# Approximate values from a learned model for possibly hypothetical materials (not first-principles results)

Within ML-r2SCAN+rVV10, amorphous Si74Pd14Zr12 oxide (remark: a learned potential made the glass) is found to have a density of 2.9 g/cm³. Within ML-r2SCAN+rVV10 with HSE06 band edges, P212121 As2O5(100) on Amm2 BaTiO3(100) is found to have a valence offset (film less substrate) of -1.4 eV. Within ML-r²SCAN, Co3Pt deposited on a-ZrO2 (remark: a learned potential made the glass; this method failed a lab check) is found to have an effective work function of 4.6 eV. a (112)-oriented Ca7Co4Li4N8Sr surface (space group Pmm2, #25) was studied in ML-r²SCAN, where its surface energy equals 1.0 J/m². Within ML-r2SCAN+rVV10, P6_3/mmc Hf (0001) on a Pm-3m SmRh (100) substrate (remark: this method failed a lab check) is found to have a work of separation of 4.6 J/m². crystalline Ru3Sc deposited on a-ZrO2 was studied in ML-r²SCAN (remark: a learned potential made the glass; this method failed a lab check), where its effective work function equals 4.0 eV. Within ML-r²SCAN, a (101)-oriented As4Ni3Ti2 surface (space group P2_1/m, #11) is found to have a work function of 4.8 eV. Within ML-r²SCAN, V3Sn deposited on a-SiO2 (remark: a learned potential made the glass) is found to have a unrelaxed work of separation of 0.4 J/m².